Machine-learned estimates follow: all values approximate what the named method would give, and none is a calculation or measurement. Some random noise has been added.

The binding energy that surrogate HSE06 assigns to Ba on a host lattice site and one Ni atom in place of a host Ge atom on neighbouring sites in germanium (remark: all defects neutral) is about 1.6 eV.
Our surrogate HSE06 estimate of the pair binding energy for interstitial Ta directly beside substitutional Mn on the Ge site in germanium (remark: all defects neutral) is 2.91 eV.
The surrogate HSE06 number for the defect binding energy (pair and separate parts all uncharged, positive means bound) of the Mo_Si substitutional defect with an extra Na atom between lattice sites as its nearest neighbour in Si is 1.4 eV.
The surrogate HSE06 value of the interstitial trapping energy (energy before capture minus energy after, neutral charge states throughout) for one Cu atom in an interstitial position held at a monovacancy with four Bi substituted in its first shell in silicon is 0.7 eV.
For the nearest-neighbour pair of substitutional Be on the Si site and interstitial Zr in silicon (remark: all defects neutral), the surrogate HSE06 defect-pair binding energy is 2.6 eV.
In surrogate HSE06, the interstitial binding energy (relative to the existing neutral cluster and a distant neutral interstitial, positive if bound) associated with the O interstitial held at a vacancy whose nearest neighbours include one P in germanium is about 1.3 eV.
Within surrogate HSE06, the stepwise interstitial binding energy for one Cr atom in an interstitial position attached to a cluster of one Zn substituted next to a vacancy in Ge (remark: all defects neutral) comes to about 3.1 eV.
Evaluating the total vacancy-dopant binding energy for a vacancy with one As and two C on neighbouring lattice sites in germanium (remark: all defects neutral) with surrogate HSE06 gives 1.9 eV.
Note that the surrogate HSE06 interstitial-to-cluster binding energy for one Fe atom in an interstitial position held at the dopant-decorated vacancy Sn3V in Ge (Fd-3m) (remark: all defects neutral) is about 2.6 eV.
When a monovacancy with one C and two In substituted in its first shell in silicon is treated with surrogate HSE06, the total binding energy (fully separated minus clustered, neutral charge states throughout) is 3.86 eV.
The surrogate HSE06 value of the pair dissociation energy (energy needed to split the neutral pair into isolated neutral defects) for interstitial Mn adjacent to Ru on the Ge sublattice in Ge (Fd-3m) is 1.45 eV.
According to surrogate HSE06, the defect-pair binding energy (all species neutral, positive for attraction) for the first-neighbour pair formed by one Mg atom in place of a host Ge atom and one Cu atom in an interstitial position in SiGe (F-43m) equals 1.9 eV.
As for an interstitial N atom next to interstitial N in germanium (remark: all defects neutral), the defect-defect binding energy with surrogate HSE06 comes out at 1.3 eV.
The pair binding strength (energy by which the neutral pair lies below its separate neutral constituents) that surrogate HSE06 assigns to Si substituting for Ge and Mg on a host lattice site side by side in Ge (Fd-3m) is 0.41 eV.
We consider a vacancy with one As and one Ga on neighbouring lattice sites in Si (Fd-3m) (remark: all defects neutral), for which the surrogate HSE06 total vacancy-dopant binding energy is about 3.6 eV.
For the Hf_Si substitutional defect directly beside Cr occupying one Si site in SiGe (F-43m), the defect-pair binding energy (all species neutral, positive for attraction) at the surrogate HSE06 level of theory is 0.2 eV.
